Estimates, from a fitted model

# ML-estimated Debye temperature Θ_D [K]; ML-estimated bulk modulus [gigapascals]; ML-estimated Young's modulus E [GPa]
HNO2 254, 12.4, 19
Zr-Al-Ag compound Zr2AlAg 310, 107, 130
iron copper antimonide Fe2CuSb3 (P-4m2) 309, 96, 140
NbFeB0.98As0.02 612, 266, 400
NdSeP 297, 79, 100
vanadium chloride V2Cl (Fd-3m) 336, 77, 90
Ni0.045Co0.005GeTe3 (P21/m) 165, 26.3, 34
YGa1.77Al0.23 338, 75, 130
Mg2.99Y0.01Sb1.72Bi0.28 215, 41.2, 40
B2Ni2O5 674, 161, 210
hafnium barium oxide Hf4Ba2O 176, 63, 78
SnAs0.96P0.04 223, 64, 90
Ti2AlC0.22N0.78 (P63/mmc) 720, 166, 280
HgCr2S3.3Te0.7 (Fd-3m) 220, 83, 72
lutetium scandium manganese silicide Lu0.41Sc0.59MnSi 406, 113, 170
Yb-Ag-Sn compound YbAg2Sn2 169, 64, 50
strontium gallium aluminum germanide SrGa0.73Al0.27Ge (P6/mmm) 274, 50, 90
EuCu2SiSnS6 270, 50.1, 62
Li0.88Nb3O0.92N3.08 462, 232, 310
yttrium tin antimonide YSn2Sb (Fm-3m) 207, 58, 64
yttrium dysprosium phosphide YDy2P2 300, 82, 110
HfCdIn5 188, 64, 72
ScSbTe4 176, 31.7, 44
S0.63B0.37 271, 13.0, 26